# Predictions of a model fitted to DFT for known or invented materials

Ru(0001) on SnO2(110) (rutile structure) was studied in ML-r²SCAN+rVV10 with HSE06 band edges, where its electron barrier height equals 0.03 eV.